Predictions of a model fitted to DFT for real and hypothetical materials (not calculations).

| Formula | Space group | Theory | Remark | Result |
|---|---|---|---|---|
| orthorhombic C1 O7 Si4 Sr1 | Pnma, #62 | ML-r2SCANh | - | ε_s 8 |
| interface of AlAs₁₋ₓSbₓ (x = 0.375) with InAs₁₋ₓPₓ (x = 0.9375) (substrate: InP(001)) | - | ML-HSE06 + SOC | this method failed a lab check | CBO (InAs₀.₀₆₂₅P₀.₉₃₇₅ − AlAs₀.₆₂₅Sb₀.₃₇₅) -0.6 eV |